Machine-learning estimates, not calculations

crystal; method; work of separation [J/m²]
NbB(111)/Hf(0001); ML-estimated r²SCAN+rVV10; 4.8
Hf(10-11)/TmIn3(100); ML-estimated r²SCAN+rVV10; 2.91
NbSe2(0001)/PdSb2(111); ML-estimated r²SCAN+rVV10; 1.15
P42/mnm IrO2(110) on Pm-3m HoRh(110); ML-estimated r²SCAN+rVV10; 3.97